Estimated by a model fitted to DFT

Pm-3m Ti3AlC(100) covered by P6/mmm ZrB2(10-11)
functional: ML-estimated r2SCAN+rVV10
work of separation: 3.98 J/m²

R-3m B(01-12) covered by Fm-3m LaMg3(110)
functional: ML-estimated r2SCAN+rVV10
remark: this method failed a lab check: work of separation
work of separation: 3.19 J/m²

F-43m GaP(100) covered by I4/mmm Sr3Ti2O7(001)
functional: ML-estimated r2SCAN+rVV10
work of separation: 1.24 J/m²

P4/nmm TaMoN(001) on P6/mmm AlB2(10-11)
functional: ML-estimated r2SCAN+rVV10
work of separation: 1.55 J/m²

P6_3/mmc Ta3AlC2(0001) covered by P4/mmm MnIr(101)
functional: ML-estimated r2SCAN+rVV10
work of separation: 5.01 J/m²

Fm-3m Co(100) covered by P4/mmm TaRu(101)
functional: ML-estimated r2SCAN+rVV10
work of separation: 4.99 J/m²

Fm-3m TbTe(100) covered by P6_3/mmc Ti3SiC2(0001)
functional: ML-estimated r2SCAN+rVV10
work of separation: 2.29 J/m²

I4/mcm CsN3(112) on P-3m1 Hf2N2S(0001)
functional: ML-estimated r2SCAN+rVV10
work of separation: 0.66 J/m²

F-43m ZnSe(110) covered by I4/mmm Sr2ZnN2(001)
functional: ML-estimated r2SCAN+rVV10
work of separation: 0.85 J/m²

P6_3mc AlN(10-10) covered by I-4 Ti3Ge(110)
functional: ML-estimated r2SCAN+rVV10
remark: this method failed a lab check: work of separation
work of separation: 2.68 J/m²

F-43m ZnS(110) covered by Pm-3m HoMg(110)
functional: ML-estimated r2SCAN+rVV10
remark: this method failed a lab check: work of separation
work of separation: 2.07 J/m²

Hf(0001) on TiSi2(010) (C54 structure)
functional: ML-estimated r2SCAN+rVV10
remark: this method has passed no lab check, and failed one on pairs that react
work of separation: 3.98 J/m²